{"formula": "HTaO3", "sg": "P4/mbm", "case": "(100) surface, from the bulk band edges", "xc": "ML-HSE06", "ionization potential (IP) [eV]": 8.5}